{"compound": "In solute in Ni at 600 K", "method": "ML-r²SCAN", "intergranular segregation free energy [eV]": -0.7}
{"compound": "Se solute in Ni at 450 K", "method": "ML-r²SCAN", "intergranular segregation free energy [eV]": -0.9}
{"compound": "Mg in Ag at 900 K", "method": "ML-r²SCAN", "intergranular segregation free energy [eV]": -0.1}
{"compound": "K solute in Ti at 900 K", "method": "ML-r²SCAN", "intergranular segregation free energy [eV]": -0.5}
{"compound": "K solute in Ni at 550 K", "method": "ML-r²SCAN", "intergranular segregation free energy [eV]": -2.0}
{"compound": "H solute in Au at 550 K", "method": "ML-r²SCAN", "intergranular segregation free energy [eV]": -0.1}
{"compound": "Au solute in Cu at 850 K", "method": "ML-r²SCAN", "intergranular segregation free energy [eV]": -0.3}
{"compound": "Ta in Rh at 650 K", "method": "ML-r²SCAN", "intergranular segregation free energy [eV]": -0.2}
{"compound": "Te solute in Cu at 750 K", "method": "ML-r²SCAN", "intergranular segregation free energy [eV]": -0.9}
{"compound": "S solute in Cu at 700 K", "method": "ML-r²SCAN", "intergranular segregation free energy [eV]": -1.0}
{"compound": "Cd solute in Mo at 550 K", "method": "ML-r²SCAN", "intergranular segregation free energy [eV]": -1.0}
{"compound": "Zr solute in Rh at 900 K", "method": "ML-r²SCAN", "intergranular segregation free energy [eV]": -0.5}
{"compound": "Ni solute in Ir at 600 K", "method": "ML-r²SCAN", "intergranular segregation free energy [eV]": -0.2}
{"compound": "I in Ta at 500 K", "method": "ML-r²SCAN", "intergranular segregation free energy [eV]": -1.3}
{"compound": "Ca in Al at 450 K", "method": "ML-r²SCAN", "intergranular segregation free energy [eV]": -1.1}
{"compound": "Sr solute in Ti at 750 K", "method": "ML-r²SCAN", "intergranular segregation free energy [eV]": -0.5}